Estimates, from a fitted model

Columns: ML-estimated lattice parameter [angstroms]; ML-estimated bulk modulus [GPa]; ML-estimated heat of formation [eV/atom]; ML-estimated thermal conductivity κ [W/(m K)]
CsYS2 (R-3m) | 4.074 46.0 -2.17 2.27
copper gallium indium selenide (CuGa0.56In0.44Se2) (I-42d) | 5.720 61 -0.55 3.79
neodymium rhenium germanide (Nd2Re3Ge5) (P4/mnc) | 10.37 149 -0.50 3.56
AuSbSi (P-6m2) | 4.490 68 -0.07 4.46
LaGa3B4O12 (R32) | 9.14 168 -2.71 4.20
TlGe (P4/nmm) | 5.108 38.9 0.09 15.7
Sn2Br1.3Cl0.7O3 (R-3) | 8.67 35.1 -1.51 1.94
La2CBr (R-3m) | 3.939 64 -1.22 9.8
calcium rhenium hydride (CaReH9) (P63/mmc) | 5.889 29.2 -0.20 2.65
K2H2ZnC4ON4 (P61) | 11.21 15.5 -0.35 1.19
calcium strontium tin oxide (Ca1.96Sr0.04SnO4) (I4/mmm) | 4.828 135 -2.82 4.83
NbAlS2O8 (I41/a) | 7.67 33.4 -2.12 2.64
AlCr3 (P4/mmm) | 4.074 145 -0.14 17.7
rubidium germanide (RbGe13) (Fm-3c) | 11.17 57 -0.02 11.9
Cu7NiN4 (P-43n) | 6.74 135 0.27 3.84
cobalt tantalum sulfide (CoTaS4) (P42/mnm) | 4.923 52 -0.83 5.4
Ge0.9Si0.1O2 (P3121) | 5.343 47.5 -2.04 6.3
PrCo3B2 (P6/mmm) | 5.044 191 -0.40 28.6
Na3Al4KC4O16 (P63) | 6.47 54 -2.45 2.11
Si6Ge3Au (R-3m) | 4.731 95 0.01 17.0
neodymium strontium nickel oxide (Nd1.3Sr0.7NiO4) (I4/mmm) | 3.909 137 -2.79 3.83
PbZr0.14Sn0.56Pd0.294Pt0.006O3 (P4mm) | 5.020 105 -1.55 1.98
Gd-Mg-Rh compound GdMg3Rh (I4mm) | 8.15 59 -0.38 13.1
samarium manganese germanide (Sm2Mn6Ge3) (P-62m) | 5.932 85 -0.46 2.90
lanthanum lead manganese carbide (La21Pb7Mn8C12) (Fm-3m) | 12.28 62 -0.50 1.32
Y-Ga-Os compound YGa3Os (Pm-3m) | 5.975 122 -0.53 12.5
GaTi3ClN (P63/mmc) | 3.828 142 -1.37 4.01
Au(In3S4)2 (R-3) | 10.06 57 -0.64 1.46
BaPb2Te2O6F2 (R-3m) | 6.272 41.1 -1.84 0.80
Nd3AlSb (Pm-3m) | 5.251 57 -0.75 9.5
YSiAg (P63mc) | 6.31 96 -0.64 2.76
sodium chromium indium oxide (NaCr4InO8) (F-43m) | 8.68 180 -2.28 5.6